Approximate values from a learned model for known or invented materials (not calculations):

Calculations on IrRhY₂B₂N₂ in No. 115 with ML-r2SCAN meta-GGA yield an elastic constant C33 of 379 GPa.